Estimates, from a fitted model

ML-estimated a lattice parameter [nm]
tetragonal Tm2CdTe2O2 [P42/nmc], 0.4503
PdW3 [Pm-3n], 0.4795
Fe0.09Cr1.91O3 [R-3c], 0.5218
trigonal CeCuZnP2 [P-3m1], 0.4070
tetragonal Tb2Ti1.94Zr0.06S2O5 [I4/mmm], 0.3839
cubic DyRhFeGa [Fm-3m], 0.668
cubic DyNi0.98Co0.02Sb [F-43m], 0.650
rhombohedral Co3Mn1.1In0.9Se2 [R-3m], 0.5254
Ce3InO0.0184N0.9016 [Pm-3m], 0.4968
LiMnNbS4 [P4322], 0.855
cubic InAs0.23P0.77 [F-43m], 0.5860
cubic Mn3Co0.1Ir0.9Cd [P213], 0.659
tetragonal Co6Si7Sb7 [P4/mbm], 0.6283
hexagonal Sm5Ge3Cd [P63/mcm], 0.892
GdV3Al7 [R-3c], 0.801
cubic CuH3IN3O3S3 [Pa-3], 1.006